Values estimated by a neural network for real and hypothetical materials (not simulated directly).

[ML-r²SCAN] crystalline NbScN2 electrode on a-Al2O3 (remark: a learned potential made the glass; this method failed a lab check): effective metal work function = 3.35 eV
[ML-r²SCAN] CrRh electrode on a-Al2O3 (remark: a learned potential made the glass; this method failed a lab check): effective metal work function = 4.48 eV
[ML-r²SCAN] Mo3Ti electrode on a-HfSiO4 (remark: a learned potential made the glass; this method failed a lab check): effective metal work function = 4.08 eV
[ML-r²SCAN] crystalline Nb3ZrC4 electrode on a-ZrO2 (remark: a learned potential made the glass; this method failed a lab check): effective metal work function = 4.02 eV
[ML-r²SCAN] largely disordered AgCu electrode on a-Al2O3 (remark: a learned potential made the glass; this method failed a lab check): effective metal work function = 4.19 eV
[ML-r²SCAN] crystalline MoTaN2 electrode on a-ZrO2, interfacial oxygen 4.5 nm⁻² (remark: a learned potential made the glass; this method failed a lab check): effective metal work function = 4.54 eV
[ML-r²SCAN] Mo3Nb electrode on a-SiO2 (remark: a learned potential made the glass; this method failed a lab check): effective metal work function = 3.96 eV
[ML-r²SCAN] crystalline OsPt on amorphous HfO2 with 2 O/nm² between them (remark: a learned potential made the glass; this method failed a lab check): effective metal work function = 5.26 eV
[ML-r²SCAN] Zr3Fe electrode on a-SiO2 (remark: a learned potential made the glass; this method failed a lab check): effective metal work function = 3.58 eV
[ML-r²SCAN] LaSi on amorphous Al2O3 with 4.5 O/nm² between them (remark: a learned potential made the glass; this method failed a lab check): effective metal work function = 3.33 eV
[ML-r²SCAN] CaCo electrode on a-ZrO2 (remark: a learned potential made the glass; this method failed a lab check): effective metal work function = 3.53 eV
[ML-r²SCAN] Os3Hf electrode on a-HfO2, interfacial oxygen 4.5 nm⁻² (remark: a learned potential made the glass; this method failed a lab check): effective metal work function = 4.34 eV
[ML-r²SCAN] CdZr on amorphous ZrO2 (remark: a learned potential made the glass; this method failed a lab check): effective metal work function = 3.70 eV
[ML-r²SCAN] Mg3Hf electrode on a-HfO2, interfacial oxygen 4.5 nm⁻² (remark: a learned potential made the glass; this method failed a lab check): effective metal work function = 3.36 eV
[ML-r²SCAN] largely disordered BeTa on amorphous Al2O3 with 2 O/nm² between them (remark: a learned potential made the glass; this method failed a lab check): effective metal work function = 3.80 eV
[ML-r²SCAN] crystalline MoAlC2 electrode on a-HfO2 (remark: a learned potential made the glass; this method failed a lab check): effective metal work function = 3.87 eV